Estimates for ideal, clean interfaces

P-3m1 Ba5Nb4O15(0001) on P-3m1 SnSe2(0001)
functional: estimated r²SCAN+rVV10
work of separation: 0.3 J m⁻²